{"formula": "AlGaAs2 (100) [zincblende (110)] with an YN (100) overlayer", "xc": "ML-r²SCAN+rVV10 with HSE06 band edges", "valence band offset ΔE_v (positive if lower in AlGaAs2) [eV]": -0.61}